{"formula": "tetragonal Sr3Pd4", "sg": "I4/mmm", "xc": "ML-DFT-r2SCAN", "modulus of rigidity (G) [GPa]": 23.0}
{"formula": "Au3Sr on amorphous HfSiO4", "xc": "ML-DFT-r2SCAN", "remark": "a learned potential made the glass; this method failed a lab check", "Φm,eff [eV]": 3.79}
{"formula": "trigonal Ti2CaN3", "sg": "P-3m1", "case": "(01-13) surface", "xc": "ML-DFT-r2SCAN", "γ_surf [J/m^2]": 1.32}
{"formula": "cubic ZnCa3S", "sg": "Pm-3m", "xc": "ML-DFT-PBEsol", "predicted band gap Eg [eV]": 0.00}
{"formula": "hexagonal GaMoTiC", "sg": "P-6m2", "case": "(0001) surface", "xc": "ML-DFT-r2SCAN", "WF [eV]": 4.55}
{"formula": "hexagonal GaHf2P", "sg": "P6_3/mmc", "xc": "ML-DFT-r2SCAN", "intrinsic resistivity at 300 K [micro-ohm cm]": 28.5}
{"formula": "tetragonal Ga2AgCa3", "sg": "P4/mmm", "case": "(101) surface", "xc": "ML-DFT-r2SCAN", "γ_surf [J/m^2]": 0.79}
{"formula": "cubic Fe2Li3Rb3F12", "sg": "Ia-3d", "xc": "ML-r2SCAN+U", "remark": "without LO-TO splitting", "highest-frequency Γ mode without LO–TO splitting [1/cm]": 604}
{"formula": "amorphous germanium-tellurium-sulfur (22 at.% Ge, 52 at.% Te and 26 at.% S)", "xc": "ML-r2SCAN+rVV10", "remark": "a learned potential made the glass", "Young's modulus [GPa]": 18.7}
{"formula": "rhombohedral SbTeCl", "sg": "R-3", "xc": "ML-HSE06+D3", "formation enthalpy [eV per atom]": -0.48}
{"formula": "Fe4RhO4B", "sg": "P1", "case": "(001) surface", "xc": "ML-DFT-r2SCAN", "energy of oxygen adsorption with the regularized-restored SCAN (r²SCAN) functional [eV]": 0.52}
{"formula": "Al0.5625Ga0.4375As0.9375Sb0.0625/Al0.3125Ga0.6875As on Cd0.625Mg0.375S(110)", "xc": "ML-HSE06+SOC", "remark": "this method failed a lab check", "barrier height for holes going from the first layer to the second layer [eV]": -0.06}
{"formula": "triclinic Cs2KBa2W2O12As", "sg": "P-1", "xc": "ML-r2SCAN0", "low-frequency dielectric constant": 7.2}
{"formula": "rhombohedral Zr7Sc8N6", "sg": "R-3m", "case": "(01-12) surface", "xc": "ML-DFT-PBEsol", "γ_surf [J/m^2]": 1.59}
{"formula": "monoclinic C6H6LiNO4", "sg": "P2_1/c", "xc": "ML-r2SCAN+rVV10", "effective mass of a hole (m*h) [m0]": 9.7}
{"formula": "GaAs1−xSbx (x = 0.5)/In0.1875Al0.8125As0.6875Sb0.3125 interface on InP(110)", "xc": "ML-HSE06+SOC", "remark": "this method failed a lab check", "barrier height for holes going from the first layer to the second layer [eV]": 0.46}
{"formula": "monoclinic W2Re3Sc2", "sg": "C2/m", "xc": "ML-DFT-r2SCAN", "formation enthalpy [eV per atom]": -0.18}
{"formula": "ScIn3 on InP(001)", "xc": "ML-r2SCAN with HSE06 band edges", "remark": "this method failed a lab check", "Schottky barrier Φn [eV]": 0.02}
{"formula": "trigonal AlGaP2", "sg": "P3m1", "case": "(01-13) surface", "xc": "ML-DFT-r2SCAN", "γ_surf [J/m^2]": 0.98}
{"formula": "triclinic C20H14ClN", "sg": "P-1", "xc": "ML-DD-RSH-CAM with spin-orbit coupling", "predicted band gap Eg [eV]": 4.52}
{"formula": "orthorhombic CdLaCsBr3F3", "sg": "Pnma", "xc": "ML-DFT-r2SCAN", "remark": "without LO-TO splitting", "highest-frequency Γ mode without LO–TO splitting [1/cm]": 382}
{"formula": "film of Cs2HgO2(001) [I4/mmm] on copper gallium diselenide (110) [I-42d]", "xc": "ML-r2SCAN+rVV10", "remark": "this method failed a lab check", "interface separation energy [J/m^2]": 0.21}
{"formula": "β-Al1.25Ga0.75O3/β-Al1.5Ga0.5O3 on β-Lu2S3(−201)", "xc": "an ML model of a dielectric-dependent hybrid+SOC", "remark": "this method failed a lab check", "barrier height for holes going from the first layer to the second layer [eV]": 0.08}
{"formula": "monoclinic Sc5C2", "sg": "C2/c", "xc": "ML-DFT-r2SCAN", "modulus of rigidity (G) [GPa]": 50}